Predictions of a model fitted to DFT for materials that may not exist (not simulated directly)

ML-r2SCAN gives hexagonal Ti₃Nb₂FeSn₃C₃ (space group #186) a formation energy from the elements of -0.6 eV per atom.
ML-r²SCAN+U predicts that a (0 1 0)-oriented surface of orthorhombic MnTcO₃ (space group #62) has a γ_surf of 1.5 J/m^2.
ML-r²SCAN+rVV10 gives monoclinic vanadium ditelluride (space group #12) an average linear thermal expansion coefficient at room temperature of 16 ×10⁻⁶ K⁻¹.
ML-r²SCAN with HSE06 band edges gives the Mo/diamond(111) metal-semiconductor junction (remark: this method failed a lab check) a Φ_Bn of 4.3 eV.